Approximate values from a learned model:

According to ML-r²SCAN, Si₁₄H₂₄C₁₄S₅O₅F₄ (P1̄) has an E_g (r2SCAN, no SOC) of 3.84 eV.
At the ML-r²SCAN level, BaSrPo₂ (R3̄m) shows an E_g (r2SCAN, no SOC) of 1.94 eV.
At the ML-r²SCAN level, SrScAgSe3 (P21/m) shows an E_g (r2SCAN, no SOC) of 0.91 eV.
According to ML-r²SCAN, LiCu₃Ge₂O₆ (R3̄c) has an E_g (r2SCAN, no SOC) of 1.36 eV.
At the ML-r²SCAN level, Sn24H37I4O10 (P-3) shows an E_g (r2SCAN, no SOC) of 1.18 eV.
At the ML-r²SCAN level, CsScSe₂ (R3̄m) shows an E_g (r2SCAN, no SOC) of 1.62 eV.
According to ML-r²SCAN, SrSbO₂Cl (Cmcm) has an E_g (r2SCAN, no SOC) of 3.50 eV.
According to ML-r²SCAN, Rb₂In₂Sb₂O (C2/m) has an E_g (r2SCAN, no SOC) of 0.97 eV.
According to ML-r²SCAN, C₅H₁₂Br₃Mn₂N (P1̄) has an E_g (r2SCAN, no SOC) of 3.30 eV.
According to ML-r²SCAN, Y₂ZnS₄ (Pnma) has an E_g (r2SCAN, no SOC) of 2.80 eV.
According to ML-r²SCAN, CaB₃O₅(OH) (Pna2₁) has an E_g (r2SCAN, no SOC) of 6.25 eV.
At the ML-r²SCAN level, Ba2Mg3Ga2Bi2O11 (P21/m) shows an E_g (r2SCAN, no SOC) of 3.21 eV.
At the ML-r²SCAN level, Rb4Y2Sc2In2Se11 (Amm2) shows an E_g (r2SCAN, no SOC) of 1.91 eV.
According to ML-r²SCAN, LuHf₂Pt₃Sn₂Bi (I4̄m2) has an E_g (r2SCAN, no SOC) of 0.66 eV.
According to ML-r²SCAN, La₂W₃O₁₀(TeO₃)₂ (C2/c) has an E_g (r2SCAN, no SOC) of 3.80 eV.
At the ML-r²SCAN level, BeNb₃O₇N (Cm) shows an E_g (r2SCAN, no SOC) of 2.23 eV.
According to ML-r²SCAN, CsSP7 (P212121) has an E_g (r2SCAN, no SOC) of 1.93 eV.
At the ML-r²SCAN level, BaSn₂Sb₂ (Pnma) shows an E_g (r2SCAN, no SOC) of 0.16 eV.
At the ML-r²SCAN level, BeCo₂Se₄ (Fd3̄m) shows an E_g (r2SCAN, no SOC) of 0.44 eV.
At the ML-r²SCAN level, titanium pyroarsenate (TiAs₂O₇) (P2₁/c) shows an E_g (r2SCAN, no SOC) of 3.50 eV.
At the ML-r²SCAN level, C₁₇H₁₂VFN₂O₂ (P1̄) shows an E_g (r2SCAN, no SOC) of 1.91 eV.
According to ML-r²SCAN, Ba24H18I10O10 (P-1) has an E_g (r2SCAN, no SOC) of 3.34 eV.
According to ML-r²SCAN, C₁₂F₁₅N₃Pt (P1̄) has an E_g (r2SCAN, no SOC) of 2.64 eV.
At the ML-r²SCAN level, Mg₆VP₃O₁₆ (Pccm) shows an E_g (r2SCAN, no SOC) of 3.33 eV.
According to ML-r²SCAN, Y₉In₅SiSnS₂₄ (Pbcm) has an E_g (r2SCAN, no SOC) of 1.55 eV.
At the ML-r²SCAN level, Ba₆Y₃Ta₃BN₁₃ (P1̄) shows an E_g (r2SCAN, no SOC) of 2.05 eV.
According to ML-r²SCAN, Na2BrCl (R-3m) has an E_g (r2SCAN, no SOC) of 5.20 eV.
According to ML-r²SCAN, KScH2As2O8 (C2/c) has an E_g (r2SCAN, no SOC) of 4.91 eV.
According to ML-r²SCAN, Al2Te2BrCl (Cm) has an E_g (r2SCAN, no SOC) of 2.56 eV.
According to ML-r²SCAN, CsGdCdSe₃ (Cmcm) has an E_g (r2SCAN, no SOC) of 2.54 eV.
At the ML-r²SCAN level, C11H12Nb2O2 (P21) shows an E_g (r2SCAN, no SOC) of 2.68 eV.
At the ML-r²SCAN level, C₁₆H₃₂N₂O₉ (C2) shows an E_g (r2SCAN, no SOC) of 5.51 eV.